Machine-learning estimates, not calculations

Q: What does surrogate r2SCAN+rVV10 give for tetragonal ZrO2(100) with a cubic PtIn2(110) overlayer (remark: this method failed a lab check: work of separation)?
A: The work of separation is 0.79 J/m².

Task: estimate the surrogate r2SCAN+rVV10 result for cubic MgSe2(110) with an orthorhombic Hf3AlN(010) overlayer (remark: this method failed a lab check: work of separation).
Answer: work of separation 3.78 J/m²

Q: What does surrogate r2SCAN+rVV10 give for orthorhombic NiSi(111) with a tetragonal TiAlN2(001) [rock salt (100)] overlayer?
A: The work of separation is 3.03 J/m².

Task: estimate the surrogate r2SCAN+rVV10 result for cubic AcH2(111) with an orthorhombic ZrSi2(010) overlayer.
Answer: work of separation 2.05 J/m²

Task: estimate the surrogate r2SCAN+rVV10 result for I-4 Zr3Te(100) on P-4m2 Ga2AsP(001) [zincblende (100)] (remark: this method failed a lab check: work of separation).
Answer: work of separation 2.57 J/m²

Q: What does surrogate r2SCAN+rVV10 give for cubic CuI(100) with a cubic SrF2(110) overlayer?
A: The work of separation is 0.33 J/m².

Q: What does surrogate r2SCAN+rVV10 give for P6322 Ni3N(0001) on P63/mmc Ti2GaN(0001)?
A: The work of separation is 5.99 J/m².

Task: estimate the surrogate r2SCAN+rVV10 result for Im-3m Nb(100) on R-3m KYS2(10-14) (remark: this method failed a lab check: work of separation).
Answer: work of separation 1.24 J/m²